Surrogate-model predictions

formula	space group	case	theory	remark	result
baddeleyite (zirconia)	-	barium substituting for zirconium adjacent to lithium substituting for zirconium	ML-predicted HSE	-	binding energy (positive if they attract) (Fermi level at the host's own trapped hole's level) 0.83 eV
4H-silicon carbide	-	bismuth substituting for carbon adjacent to fluorine at an interstitial site	ML-HSE	-	binding energy (positive if they attract) (Bi_C(+1) + F_i(-1) → Bi_C–F_i(0)) 1.17 eV
ferroelectric orthorhombic hafnium oxide	-	beryllium substituting for hafnium adjacent to copper substituting for hafnium	estimated HSE	-	binding energy (positive if they attract) (Be_Hf(-2) + Cu_Hf(-3) → Be_Hf–Cu_Hf(-5)) -0.4 eV
diamond cubic Si	Fd-3m	O on Si's site next to interstitial O	surrogate HSE	-	binding energy (positive if they attract) (O_Si(0) + O_i(0) → O_Si–O_i(0)) 1.31 eV
diamond-cubic Ge	Fd-3m	S on Ge's site next to interstitial O	surrogate HSE	shallow levels aren't counted	transition level above valence band (+1/0) 0.3 eV
sapphire (alumina)	-	scandium substituting for aluminum adjacent to zirconium substituting for aluminum	ML-predicted HSE	-	binding energy (positive if they attract) (Sc_Al(-1) + Zr_Al(-1) → Sc_Al–Zr_Al(-2)) 1.4 eV
Ga2O3	C2/m	Pd migration by the interstitial mechanism, β-phase, charge +2	estimated HSE	-	migration barrier 0.93 eV
wurtzite gallium nitride	#186	magnesium substituting for gallium adjacent to yttrium substituting for gallium	ML-HSE	-	binding energy (positive if they attract) (Mg_Ga(-1) + Y_Ga(0) → Mg_Ga–Y_Ga(-1)) 0.01 eV